Machine-learning estimates, not calculations

1. SiC, -2 state of Cr_Si + V_Si complex, 4H: ML-estimated r2SCAN activation energy for migration 3.66 eV
2. ZrN, vacancy-assisted In on N sites (with V_N), rock-salt: surrogate r2SCAN migration enthalpy 3.89 eV
3. BAs (space group F-43m), Mn migration by the interstitial mechanism, zinc-blende, charge +2: surrogate r2SCAN long-range migration barrier 1.95 eV
4. Al2O3, Cu on interstitial sites [+2], θ-phase: ML-HSE06 activation energy for migration 0.3 eV
5. MgO (space group Fm-3m), Re_Mg with a neighbouring V_Mg with charge -2, rock-salt: estimated r2SCAN migration barrier 2.88 eV
6. hexagonal La2O3, Nb_i(+2): ML-predicted HSE06 migration energy 1.79 eV
7. cuprite Cu2O, interstitial B in charge state +1: ML-r2SCAN migration barrier 0.9 eV
8. Y3Al5O12, In on interstitial sites with charge +1, garnet: estimated HSE06 migration barrier 0.72 eV
9. monoclinic O2Zr, migration of the vanadium interstitial, doubly positive: surrogate r2SCAN meta-GGA migration barrier 2.75 eV
10. zinc-blende ZnS, interstitial Bi atoms in charge state +1: surrogate HSE06 migration energy 0.93 eV
11. ZnO (space group P63mc), vacancy-mediated Fe_Zn (V_Zn partner) in the -1 charge state, wurtzite: estimated HSE06 migration enthalpy 1.15 eV